Estimates for ideal, clean interfaces

{"formula": "cubic LaH2(111)/tetragonal Sn(101) interface", "xc": "ML-r2SCAN+rVV10", "work of separation [J/m²]": 1.47}
{"formula": "cubic YPo(100)/bcc W(110) interface", "xc": "ML-r2SCAN+rVV10", "work of separation [J/m²]": 1.97}
{"formula": "Fm-3m TaC(100) on Cmcm CsCuO(110)", "xc": "ML-r2SCAN+rVV10", "remark": "this method failed a lab check: work of separation", "work of separation [J/m²]": 0.47}
{"formula": "fcc Ag(100)/cubic TaIr3(100) interface", "xc": "ML-r2SCAN+rVV10", "work of separation [J/m²]": 3.51}
{"formula": "C2/m CuAl(11-2) on Pm-3m SrMg(100)", "xc": "ML-r2SCAN+rVV10", "work of separation [J/m²]": 2.09}
{"formula": "P-6m2 GaSe(0001) on Cmcm BaCu4S3(010)", "xc": "ML-r2SCAN+rVV10", "work of separation [J/m²]": 0.35}
{"formula": "Au(001) on top of Sr-terminated SrZrO3(101)", "xc": "ML-r2SCAN+rVV10", "remark": "this method failed a lab check: a work of adhesion's change between two substrates", "work of separation [J/m²]": 0.92}
{"formula": "orthorhombic BaBr2(001)/rhombohedral AlF3(10-11) interface", "xc": "ML-r2SCAN+rVV10", "work of separation [J/m²]": 0.52}